{"compound": "Al0.25Ga0.75Sb/In0.6875Al0.3125As0.6875Sb0.3125 on InP0.9375Sb0.0625(110)", "method": "ML-HSE06 + SOC", "predicted Eg(second layer) [eV]": 0.69}
{"compound": "CdSTe (43.75% Te)/In0.4375Ga0.5625As0.875P0.125 heterojunction, coherently strained to (001)-oriented InP", "method": "ML-HSE06 + SOC", "predicted Eg(second layer) [eV]": 0.73}
{"compound": "InAs/In0.4375Al0.5625As0.875Sb0.125 heterojunction, coherently strained to (001)-oriented InP", "method": "ML-HSE06 + SOC", "predicted Eg(second layer) [eV]": 1.32}
{"compound": "AlGaP (75% Al)/GaP heterojunction, coherently strained to (110)-oriented GaAs", "method": "ML-HSE06 + SOC", "predicted Eg(second layer) [eV]": 1.69}
{"compound": "GaAsSb (43.75% Sb)/ZnSe heterojunction, coherently strained to (001)-oriented GaAs", "method": "ML-HSE06 + SOC", "predicted Eg(second layer) [eV]": 2.34}
{"compound": "In0.4375Al0.5625As0.75Sb0.25/In0.3125Al0.3125Ga0.375As heterojunction, coherently strained to (001)-oriented GaSb", "method": "ML-HSE06 + SOC", "predicted Eg(second layer) [eV]": 0.553}
{"compound": "InAs/Cd0.625Mg0.375Se0.9375Te0.0625 on In0.25Al0.75Sb(001)", "method": "ML-HSE06 + SOC", "predicted Eg(second layer) [eV]": 1.68}
{"compound": "GaAs0.0625P0.75Sb0.1875/GaPSb (56.25% Sb) heterojunction, coherently strained to (110)-oriented GaAs", "method": "ML-HSE06 + SOC", "predicted Eg(second layer) [eV]": 0.96}
{"compound": "SiGe (31.25% Ge)/SiGe (9.375% Ge) heterojunction, coherently strained to (001)-oriented Si0.6875Ge0.3125", "method": "ML-HSE06 + SOC", "predicted Eg(second layer) [eV]": 0.95}
{"compound": "In0.6875Ga0.3125As0.8125Sb0.1875/ZnSeTe (31.25% Te) heterojunction, coherently strained to (110)-oriented InAs", "method": "ML-HSE06 + SOC", "predicted Eg(second layer) [eV]": 1.14}
{"compound": "In0.5625Ga0.4375P/In0.3125Al0.6875As0.25P0.75 on In0.625Al0.375As(110)", "method": "ML-HSE06 + SOC", "predicted Eg(second layer) [eV]": 1.59}
{"compound": "GaAs/In0.625Ga0.375As0.8125P0.1875 heterojunction, coherently strained to (110)-oriented GaAs", "method": "ML-HSE06 + SOC", "predicted Eg(second layer) [eV]": 0.80}
{"compound": "Ge/CdMgSe (12.5% Cd) heterojunction, coherently strained to (110)-oriented In0.875Al0.125As", "method": "ML-HSE06 + SOC", "predicted Eg(second layer) [eV]": 2.99}
{"compound": "HgMgSe (62.5% Hg)/InAlAs (68.75% In) heterojunction, coherently strained to (001)-oriented InAs0.125P0.875", "method": "ML-HSE06 + SOC", "predicted Eg(second layer) [eV]": 1.00}
{"compound": "InGaAs (43.75% In)/InGaAs (37.5% In) heterojunction, coherently strained to (001)-oriented InP", "method": "ML-HSE06 + SOC", "predicted Eg(second layer) [eV]": 0.602}
{"compound": "ZnSe/Zn0.5625Cd0.4375Se0.75Te0.25 heterojunction, coherently strained to (110)-oriented Si", "method": "ML-HSE06 + SOC", "predicted Eg(second layer) [eV]": 0.95}
{"compound": "InP/Cd0.5625Mg0.4375S0.3125Se0.6875 heterojunction, coherently strained to (001)-oriented InP", "method": "ML-HSE06 + SOC", "predicted Eg(second layer) [eV]": 2.34}
{"compound": "In0.875Ga0.125As0.4375P0.5625/CdMgSe (12.5% Cd) heterojunction, coherently strained to (001)-oriented InP", "method": "ML-HSE06 + SOC", "predicted Eg(second layer) [eV]": 3.14}
{"compound": "In0.3125Ga0.6875As0.125Sb0.875/InPSb (68.75% Sb) heterojunction, coherently strained to (001)-oriented In0.125Al0.875Sb", "method": "ML-HSE06 + SOC", "predicted Eg(second layer) [eV]": 0.193}
{"compound": "GaAsP (87.5% P)/InGaAs (43.75% In) heterojunction, coherently strained to (001)-oriented GaAs", "method": "ML-HSE06 + SOC", "predicted Eg(second layer) [eV]": 0.80}
{"compound": "InAs/In0.4375Ga0.5625As0.0625P0.4375Sb0.5 heterojunction, coherently strained to (110)-oriented In0.75Al0.25As", "method": "ML-HSE06 + SOC", "predicted Eg(second layer) [eV]": 0.73}
{"compound": "InAsP (37.5% P)/GaSb heterojunction, coherently strained to (001)-oriented GaSb", "method": "ML-HSE06 + SOC", "predicted Eg(second layer) [eV]": 0.587}
{"compound": "Al0.8125Ga0.1875P/GaAs0.125P0.875 on GaAs(110)", "method": "ML-HSE06 + SOC", "predicted Eg(second layer) [eV]": 1.68}
{"compound": "GaAsSb (68.75% Sb)/In0.1875Al0.625Ga0.1875As0.1875Sb0.8125 heterojunction, coherently strained to (001)-oriented InP", "method": "ML-HSE06 + SOC", "predicted Eg(second layer) [eV]": 1.07}
{"compound": "GaAs/In0.1875Al0.5Ga0.3125P heterojunction, coherently strained to (001)-oriented InP", "method": "ML-HSE06 + SOC", "predicted Eg(second layer) [eV]": 1.46}
{"compound": "GaAsSb (12.5% Sb)/Al0.75Ga0.25As0.625Sb0.375 heterojunction, coherently strained to (001)-oriented InP", "method": "ML-HSE06 + SOC", "predicted Eg(second layer) [eV]": 1.53}
{"compound": "GaAs/HgZnS (50% Hg) heterojunction, coherently strained to (001)-oriented AlAs0.875P0.125", "method": "ML-HSE06 + SOC", "predicted Eg(second layer) [eV]": 1.58}
{"compound": "AlGaSb (75% Al)/In0.8125Ga0.1875As0.4375Sb0.5625 heterojunction, coherently strained to (001)-oriented GaSb", "method": "ML-HSE06 + SOC", "predicted Eg(second layer) [eV]": 0.133}
{"compound": "InAlAs (12.5% In)/GaSb heterojunction, coherently strained to (110)-oriented GaAs", "method": "ML-HSE06 + SOC", "predicted Eg(second layer) [eV]": 0.448}
{"compound": "GeSn (9.375% Sn)/In0.125Ga0.875As0.8125P0.1875 heterojunction, coherently strained to (110)-oriented Ge", "method": "ML-HSE06 + SOC", "predicted Eg(second layer) [eV]": 1.31}
{"compound": "MgS0.4375Se0.5625/Ge on Ge(110)", "method": "ML-HSE06 + SOC", "predicted Eg(second layer) [eV]": 0.70}
{"compound": "Si0.84375Ge0.15625/Si0.90625Sn0.09375 on Si0.75Ge0.25(001)", "method": "ML-HSE06 + SOC", "predicted Eg(second layer) [eV]": 0.81}